Calculated results with some random noise added

Crystal  Symmetry  Case  Method  Transition level above valence band (+3/+2) [eV]
α-Al2O3  R-3c  C_Al substitution  approximate HSE06  0.64